Q: What does ML-r²SCAN give for amorphous Si74Rb26 oxynitride with 36% N (remark: a learned potential made the glass)?
A: The static relative permittivity is 7.00.

Q: What does ML-r2SCAN+rVV10 give for 2L-TeOCl2 (remark: this method failed a lab check)?
A: The separation work is 0.249 J/m2.

Task: estimate the ML-r²SCAN result for crystalline FeSc on amorphous HfO2 with 7 O/nm² between them (remark: a learned potential made the glass).
Answer: unrelaxed work of adhesion 3.62 J/m2

Task: estimate the ML-r2SCAN+rVV10 result for Tl4ZnI6 in P4/mnc.
Answer: effective mass of a hole (m*h) 0.83 mₑ

Q: What does ML-HSE give for N_Al in ordered In0.5Al0.5N in Pna21 (remark: further charges may be stable)?
A: The (+/0) donor level above the valence band is 2.03 eV.

Task: estimate the ML-r²SCAN result for Eu2CuS2O14Te2 in P-1.
Answer: shear modulus G 28.7 GPa

Q: What does ML-r²SCAN give for amorphous Si63La34Al3 oxide (remark: a learned potential made the glass)?
A: The formation energy is -3.22 eV/atom.

Task: estimate the ML-r²SCAN result for Pd8Ni4Lu in I4/mmm.
Answer: predicted energy gap 0.00 eV

Q: What does ML-r2SCAN with hybrid band edges give for an Y2O3/Ga2AsSb gate stack (remark: a learned potential made the glass; this method failed a lab check)?
A: The CBO (Y2O3 − Ga2AsSb) is 2.16 eV.

Q: What does ML-r²SCAN give for PbAl2Si3 in Pmmn?
A: The formation energy from the elements is 0.08 eV/atom.

Q: What does ML-r2SCAN+rVV10 give for Ga2SrSi2As2 in R-3m?
A: The shear modulus G is 52 GPa.

Task: estimate the ML-r²SCAN result for amorphous Al62Zr24Sc14 oxynitride with 23% N (remark: a learned potential made the glass).
Answer: static relative permittivity 14.7